{"formula": "BiTi9Hf2O24", "sg": "No. 3", "xc": "ML-HSE06", "predicted band gap [eV]": 1.70}
{"formula": "lithium tantalate (10−10) (lithium niobate type)–cerium(001) interface", "xc": "ML-r2SCAN+rVV10", "remark": "this method failed a lab check", "W_sep [J/m²]": 1.79}